| formula | symmetry | system | method | estimated E_g,surf [eV] |
|---|---|---|---|---|
| La2AlGa9N12 | P1 | (10-1) surface | ML-r2SCAN | 2.03 |